Surrogate-model predictions for possibly hypothetical materials

Q: What does ML-DFT-r2SCAN give for Ba2Pd2Al [Pmmn]?
A: The ω$_p$ is 2.78 eV.

Task: estimate the ML-DFT-r2SCAN result for RhH$_3$ [#63].
Answer: ω$_p$ 3.78 eV

Task: estimate the ML-DFT-r2SCAN result for La$_2$RhMn$_6$ [#38].
Answer: ω$_p$ 1.61 eV

Task: estimate the ML-DFT-r2SCAN result for In$_3$Cu$_{20}$Ag$_3$Sn$_2$Au$_2$ [#148].
Answer: ω$_p$ 5.08 eV

Q: What does ML-DFT-r2SCAN give for WAl2 [Pnma]?
A: The ω$_p$ is 2.29 eV.

Q: What does ML-DFT-r2SCAN give for Nb$_2$AlSb$_3$ [#115]?
A: The ω$_p$ is 1.62 eV.

Q: What does ML-DFT-r2SCAN give for Mg$_3$AuGa [#221]?
A: The ω$_p$ is 6.34 eV.

Task: estimate the ML-DFT-r2SCAN result for Sr$_2$NiPt$_2$ [#43].
Answer: ω$_p$ 2.17 eV

Q: What does ML-DFT-r2SCAN give for MgN$_3$P$_4$ [#13]?
A: The ω$_p$ is 1.89 eV.

Task: estimate the ML-r²SCAN+rVV10 result for Mg$_3$NiSb [#176].
Answer: ω$_p$ 3.36 eV

Task: estimate the ML-DFT-r2SCAN result for Ba$_{10}$Sr$_4$Ta$_6$CuO$_{31}$ [#164].
Answer: ω$_p$ 0.46 eV

Task: estimate the ML-DFT-r2SCAN result for Ag5ZnAl2 [Pbam].
Answer: ω$_p$ 7.56 eV

Task: estimate the ML-DFT-r2SCAN result for Ba$_4$Hf$_3$AlGa$_4$Ni$_{12}$ [#187].
Answer: ω$_p$ 3.14 eV

Q: What does ML-DFT-r2SCAN give for ordered Hf$_{0.5}$Ti$_{0.5}$Fe$_2$ [#194]?
A: The ω$_p$ is 3.38 eV.

Q: What does ML-DFT-r2SCAN give for Sc$_2$ZnF [#38]?
A: The ω$_p$ is 3.18 eV.

Q: What does ML-DFT-r2SCAN give for CaMg$_3$Ag$_4$ [#123]?
A: The ω$_p$ is 6.87 eV.

Q: What does ML-DFT-r2SCAN give for HfMg2Zr25Al8 [P4/nmm]?
A: The ω$_p$ is 2.46 eV.

Q: What does ML-DFT-r2SCAN give for LaNiRhAs$_2$ [#129]?
A: The ω$_p$ is 3.50 eV.

Task: estimate the ML-DFT-r2SCAN result for Nb$_2$Zn$_3$ [#139].
Answer: ω$_p$ 4.76 eV

Task: estimate the ML-DFT-r2SCAN result for Sr2SbPt2Au [P-3].
Answer: ω$_p$ 3.56 eV

Q: What does ML-DFT-r2SCAN give for Sr$_3$Hf$_5$Zn$_4$P$_3$ [#194]?
A: The ω$_p$ is 2.16 eV.

Q: What does ML-DFT-r2SCAN give for GeRh$_{12}$Al$_6$ [#87]?
A: The ω$_p$ is 2.89 eV.

Q: What does ML-DFT-r2SCAN give for Ti$_5$PtV$_2$ [#6]?
A: The ω$_p$ is 1.91 eV.

Q: What does ML-DFT-r2SCAN give for Y3Zr3CoSb2 [P-62m]?
A: The ω$_p$ is 2.36 eV.

Task: estimate the ML-DFT-r2SCAN result for Ca$_2$FeCu$_3$Ge$_4$ [#189].
Answer: ω$_p$ 2.88 eV

Task: estimate the ML-DFT-r2SCAN result for Hf$_4$SnS$_8$ [#71].
Answer: ω$_p$ 2.84 eV

Task: estimate the ML-DFT-r2SCAN result for Y5Mg4Ru4 [I4/mmm].
Answer: ω$_p$ 2.86 eV

Task: estimate the ML-DFT-r2SCAN result for NbMn$_3$Pt$_{12}$ [#123].
Answer: ω$_p$ 3.89 eV

Task: estimate the ML-DFT-r2SCAN result for Pd$_2$CuZn$_9$ [#123].
Answer: ω$_p$ 8.05 eV

Task: estimate the ML-DFT-r2SCAN result for Bi$_3$Mo$_{39}$Pt$_2$W$_9$ [#166].
Answer: ω$_p$ 3.72 eV

Q: What does ML-DFT-r2SCAN give for Pd$_3$Rh$_4$Ga [#166]?
A: The ω$_p$ is 4.63 eV.

Task: estimate the ML-DFT-r2SCAN result for MnIr$_7$Pd$_5$Pt$_5$ [#146].
Answer: ω$_p$ 3.58 eV